Rough figures, taken from calculations and perturbed at random

HfZrO4 [Pc], F at an O site beside C on the O site, an ordered alloy
functional: approximate HSE06
association energy for C_O(-2) + F_O(0) → C_O–F_O(-2): 0.38 eV

wurtzite GaN, B_Ga-Mn_Ga pair
functional: approximate HSE06
binding energy (positive if they attract) (Fermi level at the valence band's top): 0.16 eV

diamond cubic Si, Bi_Si substitutional defect with a single F interstitial as its nearest neighbour
functional: approximate HSE06
complex binding energy, Bi_Si(+1) + F_i(+1) → Bi_Si–F_i(+2): -0.66 eV

rhombohedral LaAlO3 [R-3c], nearest-neighbour pair of N substituting for O and F on the O sublattice
functional: approximate HSE06
pair binding energy at total charge +5: -0.33 eV

4H-SiC [P63mc], first-neighbour pair formed by C occupying one Si site and one O atom in place of a host C atom
functional: approximate HSE06
complex binding energy, C_Si(0) + O_C(+1) → C_Si–O_C(+1): 1.84 eV

monoclinic HfO2, 1NN complex of the La_Hf substitutional defect with the Y-on-Hf substitution
functional: approximate HSE06
remark: the host may rearrange around La_Hf–Y_Hf(+1); a lower state of La_Hf–Y_Hf(+1) may be missing; the host may rearrange around La_Hf(+2); the host may rearrange around Y_Hf(+1)
binding energy (positive if they attract) (Fermi level at the host's own trapped hole's level): 0.68 eV

sapphire (Al2O3), Cl on the O site paired with Y at an Al site
functional: approximate HSE06
reaction energy gain for Cl_O(+1) + Y_Al(+1) → Cl_O–Y_Al(+2): 0.46 eV